None of the values below was calculated or measured; each is a machine-learned estimate of what the named method would yield. Some random noise has been added.

In the ML-HSE06 description of a single CGa3V defect in Si (Fd-3m) (remark: all defects neutral), the overall binding energy is 4.2 eV.
In the ML-HSE06 description of the nearest-neighbour pair of Mo at an interstitial site and one Ni atom in place of a host Al atom in zinc-blende AlAs, the binding energy (cost of moving the two defects far apart, all species neutral) is about 1.4 eV.
The short answer is that the ML-r2SCAN interfacial work of separation for Mo(110)/Mo-ended SrMoO3(001) (cubic perovskite structure) with 9.6 atoms/nm² of H between film and substrate (remark: not checked against measurements) is about 1.34 J/m2.
The ML-HSE06 number for the neutral-pair binding energy (positive when the pair is more stable than its separate neutral parts) of a complex of the Mn_Ge substitutional defect and the Zr_i defect at nearest-neighbour separation in Ge (Fd-3m) is about 2.3 eV.
The ML-HSE06 prediction for the neutral-state binding energy of GaP (F-43m) containing As on the Ga sublattice and S substituting for P as nearest neighbours is about 1.3 eV.
If ML-HSE06 is used for a single Cl interstitial taken up by a single N vacancy in bulk hexagonal BN (remark: all defects neutral), the resulting defect-pair binding energy is 5.2 eV.
For W at an interstitial site at the amorphous SiO2/Ge(001) interface (remark: an idealized interface; a learned potential made the glass), we find the ML-r2SCAN segregation energy (best interface site versus semiconductor bulk, negative values favour pile-up) to be -0.35 eV.
